# Predictions of a model fitted to DFT for real and hypothetical materials

| formula | functional | remark | interfacial work of separation [J m-2] |
|---|---|---|---|
| Pm-3m FeNi3(110) on P63/mmc Ti3AlC2(0001) | ML-r2SCAN+rVV10 | this method failed a lab check | 4.50 |
| I41/amd TiO2(112) on P21 Te2O5(001) | ML-r2SCAN+rVV10 | this method failed a lab check | 1.21 |
| tetragonal InGaSb2(100) [zincblende (110)]/cubic Ta(110) stack, fit 3 | ML-r2SCAN+rVV10 | this method failed a lab check | 2.56 |
| cubic MgAu(110)/SiC(100) [F-43m] stack | ML-r2SCAN+rVV10 | this method failed a lab check | 3.09 |